Properties predicted by machine learning (not simulated directly):

## MAX-phase V2GaC(0001) on a cubic Li2Te(111) substrate
ML-r²SCAN+rVV10 results
remark: this method failed a lab check
work of separation (WoS): 1.12 J m-2

## phase III KNO3(11-20) on an orthorhombic BiInO3(100) substrate
ML-r²SCAN+rVV10 results
remark: this method failed a lab check
work of separation (WoS): 0.61 J m-2

## cubic BaSnO3(110) on a tetragonal AlGaAs2(100) [zincblende (110)] substrate
ML-r²SCAN+rVV10 results
remark: this method failed a lab check
work of separation (WoS): 1.96 J m-2

## tetragonal Sr4P2O(110) on a trigonal TiS2(0001) substrate
ML-r²SCAN+rVV10 results
remark: this method failed a lab check
work of separation (WoS): 0.90 J m-2

## trigonal La2O3(0001) on a rhombohedral GeSb2Te4(0001) substrate
ML-r²SCAN+rVV10 results
remark: this method failed a lab check
work of separation (WoS): 0.33 J m-2

## hexagonal BeO(11-20) on a cubic Ag2O(100) substrate, coincidence cell 2
ML-r²SCAN+rVV10 results
remark: this method failed a lab check
work of separation (WoS): 1.11 J m-2

## cubic Xe(100) on a BaAgP(10-10) [P-62m] substrate
ML-r²SCAN+rVV10 results
remark: this method failed a lab check
work of separation (WoS): 0.20 J m-2

## Pm-3m TlBr(110) on P-3m1 AgScSe2(10-10), fit 2
ML-r²SCAN+rVV10 results
remark: this method failed a lab check
work of separation (WoS): 0.54 J m-2

## Fm-3m RbCl(100) on Fm-3m LiF(100)
ML-r²SCAN+rVV10 results
remark: this method failed a lab check
work of separation (WoS): 0.19 J m-2

## Pm-3m ScRh3(110) on Fm-3m KCl(100)
ML-r²SCAN+rVV10 results
remark: this method failed a lab check
work of separation (WoS): 0.72 J m-2

## α-Ga(001) on a monoclinic BiVO4(010) substrate
ML-r²SCAN+rVV10 results
remark: this method failed a lab check
work of separation (WoS): 0.70 J m-2

## bcc Mo(110) on an orthorhombic Ti3B4(001) substrate
ML-r²SCAN+rVV10 results
remark: this method failed a lab check
work of separation (WoS): 3.89 J m-2

## fcc Cu(110) on a hexagonal Sc2O2S(0001) substrate
ML-r²SCAN+rVV10 results
remark: this method failed a lab check
work of separation (WoS): 0.97 J m-2

## rhombohedral NaHF2(01-12) on a cubic GaAs(100) substrate, coincidence cell 2
ML-r²SCAN+rVV10 results
remark: this method failed a lab check
work of separation (WoS): 0.35 J m-2

## orthorhombic Cr3C2(100) on a tetragonal Ba2ZrO4(001) substrate
ML-r²SCAN+rVV10 results
remark: this method failed a lab check
work of separation (WoS): 1.45 J m-2

## cubic CaO(100) on a monoclinic Gd3BiO3(100) substrate
ML-r²SCAN+rVV10 results
remark: this method failed a lab check
work of separation (WoS): 0.81 J m-2

## zircon-type ZrSiO4(100) on a cubic BaS(100) substrate
ML-r²SCAN+rVV10 results
remark: this method failed a lab check
work of separation (WoS): 0.68 J m-2

## P63mc MgTe(11-20) on Fm-3m HfO2(111)
ML-r²SCAN+rVV10 results
remark: this method failed a lab check
work of separation (WoS): 0.58 J m-2

## β′-NbRu(101) on a bcc K(100) substrate
ML-r²SCAN+rVV10 results
remark: this method failed a lab check
work of separation (WoS): 1.12 J m-2

## rhombohedral Cs2O(0001) on a tetragonal BaS3(001) substrate
ML-r²SCAN+rVV10 results
remark: this method failed a lab check
work of separation (WoS): 0.44 J m-2

## cubic BaSe(100) on a cubic Ag2O(100) substrate
ML-r²SCAN+rVV10 results
remark: this method failed a lab check
work of separation (WoS): 1.26 J m-2

## cubic LaP(100) on a tetragonal Ba2ZnN2(101) substrate, coincidence cell 3
ML-r²SCAN+rVV10 results
remark: this method failed a lab check
work of separation (WoS): 0.81 J m-2

## P42/nmc HfO2(101) on Pnma TiSi(110)
ML-r²SCAN+rVV10 results
remark: this method failed a lab check
work of separation (WoS): 1.65 J m-2

## I-42d CuGaTe2(110) on I4/mmm Ca4Bi2O(001)
ML-r²SCAN+rVV10 results
remark: this method failed a lab check
work of separation (WoS): 0.48 J m-2

## C2/m GaTe(20-1) on I4/mmm Sr2TiO4(001)
ML-r²SCAN+rVV10 results
remark: this method failed a lab check
work of separation (WoS): 0.29 J m-2

## R32 Ga7Te10(01-12) on Fm-3m Cu(110)
ML-r²SCAN+rVV10 results
remark: this method failed a lab check
work of separation (WoS): 1.52 J m-2

## monoclinic ScAl3N4(010) [wurtzite (11-20)] on a cubic Cu3NbS4(100) substrate
ML-r²SCAN+rVV10 results
remark: this method failed a lab check
work of separation (WoS): 1.07 J m-2

## orthorhombic Cu3Ge(100) on a cubic TmMg(100) substrate, coincidence cell 2
ML-r²SCAN+rVV10 results
remark: this method failed a lab check
work of separation (WoS): 2.89 J m-2

## hexagonal Pd2Si(10-10) on a cubic C(110) substrate
ML-r²SCAN+rVV10 results
remark: this method failed a lab check
work of separation (WoS): 3.62 J m-2

## anti-bixbyite Mg3P2(100) on an orthorhombic AlGaN2(100) [wurtzite (11-20)] substrate
ML-r²SCAN+rVV10 results
remark: this method failed a lab check
work of separation (WoS): 1.54 J m-2

## orthorhombic YF3(010) on a tetragonal AuI(001) substrate
ML-r²SCAN+rVV10 results
remark: this method failed a lab check
work of separation (WoS): 0.21 J m-2

## P-31m Ta2N(0001) on R-3m As(0001)
ML-r²SCAN+rVV10 results
remark: this method failed a lab check
work of separation (WoS): 2.69 J m-2